| formula | symmetry | system | method | antisite pair formation energy (nearby sites) [eV] |
|---|---|---|---|---|
| Ca2PdGe3 | P6/mmm | pair of Ge_Pd and Pd_Ge antisite defects, charge: 0 | ML-DFT (r2SCAN) | 0.94 |